## Br2 Mn1 O2 Sn2 (space group C2/m, No. 12)
ML-HSE results
estimated band gap E_g: 2.7 eV

## Ag4 Ca1 P2 (space group R-3m, No. 166)
ML-HSE results
estimated band gap E_g: 0.0 eV

## Cs1 O8 Pa1 Sb2 (space group P-3m1, No. 164)
ML-HSE results
estimated band gap E_g: 4.5 eV

## Cd1 Hg1 In1 Se4 Tl1 (space group I-4, No. 82)
ML-HSE results
estimated band gap E_g: 1.4 eV

## Ca1 N3 Nb1 (space group P21/m, No. 11)
ML-HSE results
estimated band gap E_g: 1.8 eV

## AlTaF8 (space group Cmcm)
ML-evGW0 results
estimated band gap E_g: 10.7 eV

## Cd23 Pb8 Se32 Sn1 (space group P-42m, No. 111)
ML-HSEsol results
estimated band gap E_g: 0.9 eV

## CdTiO3 (cadmium titanate) (space group C2/c, No. 15)
ML-GW (G0W0@r2SCAN) results
estimated band gap E_g: 5.0 eV

## Ba2 Bi1 Ho1 O6 (space group Pnma, No. 62)
ML-HSE results
remark: 4f levels left out
estimated band gap E_g: 3.5 eV

## Al20 K6 Rb4 S35 (space group P-1, No. 2)
ML-HSE results
estimated band gap E_g: 4.2 eV

## Nd2MgS4 (space group Fd-3m)
ML-HSE results
remark: 4f levels left out
estimated band gap E_g: 2.4 eV

## O10 Sb2 Se3 (space group C2/c, No. 15)
ML-HSEsol results
estimated band gap E_g: 4.9 eV